Learned estimates of DFT results for possibly hypothetical materials.

GaAs0.0625Sb0.9375/In0.3125Ga0.6875As0.25Sb0.75 on In0.125Al0.875Sb(001) by ML-HSE06 with spin–orbit coupling (remark: this method failed a lab check) => hole barrier from the first layer into the second 0.09 eV
melt-quenched amorphous 40.5Y$_{2}$O$_{3}$·39.6Al$_{2}$O$_{3}$·19.8HfO$_{2}$ by ML-r2SCAN+rVV10 (remark: a learned potential made the glass) => formation energy -3.59 eV/atom
CdSnGeSb$_{2}$ (Imma), (031) slab by ML-r2SCAN+rVV10 => surface energy 0.56 J/m²
La5PtAu2 (Pbam) by ML-r2SCAN => shear modulus 13.3 GPa